Values estimated by a neural network for known or invented materials:

We ran ML-r2SCAN meta-GGA on triclinic CuHg9O10 (120) [P-1, No. 2] and found that its ΔE_ads(NH3) at the r²SCAN level is -0.95 eV.
We ran ML-r2SCAN meta-GGA on Ru3IrGe [P213] and found that its shear modulus is 122 GPa.
We ran ML-HSE06+SOC on the InxGa1−xSb (x = 0.4375)–InxAl1−xSb (x = 0.6875) heterointerface, strained to GaSb (110) (remark: this method failed a lab check) and found that its VBO (In0.4375Ga0.5625Sb − In0.6875Al0.3125Sb) is 0.04 eV.
We ran ML-r2SCAN+rVV10 with HSE06 band edges on Ta3N5(110) covered by Tl(0001) and found that its electron barrier height is 0.27 eV.
We ran ML-r2SCAN+rVV10 on FrIr2B2 [I4/mmm] and found that its estimated electronic band gap is 0.00 eV.
We ran ML-r2SCAN meta-GGA on tetragonal Au2Ca2IrSn2 [P-4m2, No. 115] and found that its shear modulus is 22.6 GPa.
We ran ML-r2SCAN with HSE06's shift on amorphous Ta oxynitride with 15% N (remark: a learned potential made the glass; this method failed a lab check) and found that its estimated optical gap E_opt from Tauc extrapolation is 3.85 eV.
When amorphous Ge0.1Si0.06Te0.84 is calculated with an ML model of a learned potential, the mass density is 5.33 g/cm3.
We ran ML-r2SCAN+rVV10 on hexagonal CoSe4Tl6 (10-10) [P63mc, No. 186] (from the bulk band edges) and found that its ionization potential (IP) is 4.14 eV.
We ran ML-r2SCAN meta-GGA on monoclinic InLi6N3 [C2/m, No. 12] and found that its orientation-averaged linear expansion coefficient α(300 K) is 20.4 10⁻⁶/K.
When RbCaHgBr5 [C2/c] is calculated with ML-r2SCAN+rVV10, the bulk modulus B is 16.6 GPa.
We ran ML-r2SCAN meta-GGA on orthorhombic NiPdScY [Amm2, No. 38] and found that its estimated electronic band gap is 0.00 eV.
We ran ML-r2SCAN+U on trigonal Co2F6Ra [P-31m, No. 162] and found that its mh* is 19.4 m₀.
When tetragonal Mg6MnO8Zn (100) [P4/mmm, No. 123] is calculated with ML-r2SCAN+U, the surface energy σ is 0.99 J/m2.
We ran ML-r2SCAN+rVV10 on P42/mnm ZnF2(110) on F-43m InSb(100), fit 2 (remark: this method failed a lab check) and found that its work of separation is 0.69 J/m2.
We ran ML-HSE06+SOC on the In0.6875Ga0.3125As0.625P0.375–In0.5Al0.375Ga0.125P heterointerface, strained to GaAs (001) (remark: this method failed a lab check) and found that its CBO (In0.5Al0.375Ga0.125P − In0.6875Ga0.3125As0.625P0.375) is 0.55 eV.